{"formula": "Ag3PtSe8Y3", "sg": "R-3m", "xc": "ML-r2SCAN+rVV10 shifted to the HSE06 gap", "RI at 589 nm (along c)": 3.48}
{"formula": "Bi8In6MoO36Ti6", "sg": "C2", "xc": "ML-r2SCAN shifted to the HSE06 gap", "RI at 589 nm (along c)": 2.37}
{"formula": "AlAu3Cu2Ga4Te10", "sg": "I-4", "xc": "ML-r2SCAN+rVV10 shifted to the HSE06 gap", "RI at 589 nm (along c)": 3.88}
{"formula": "Ag2BiGaSe4", "sg": "Pmn21", "xc": "ML-r2SCAN shifted to the HSE06 gap", "RI at 589 nm (along c)": 3.56}
{"formula": "Ba2InO5Rh", "sg": "Cmc21", "xc": "ML-r2SCAN shifted to the HSE06 gap", "RI at 589 nm (along c)": 2.17}
{"formula": "Br9Na3Sb2", "sg": "P-3m1", "xc": "ML-r2SCAN+rVV10 shifted to the HSE06 gap", "RI at 589 nm (along c)": 2.35}
{"formula": "Li2MnO2", "sg": "P-3m1", "xc": "ML-r2SCAN+U shifted to the HSE06 gap", "RI at 589 nm (along c)": 1.85}
{"formula": "RaMg2Sb2", "sg": "I4/mmm", "xc": "ML-r2SCAN+rVV10 shifted to the HSE06 gap", "RI at 589 nm (along c)": 4.18}